{"formula": "bilayer MgHfSeO6", "xc": "ML-r2SCAN+rVV10", "remark": "this method failed a lab check", "separation energy per unit area [J/m2]": 0.413}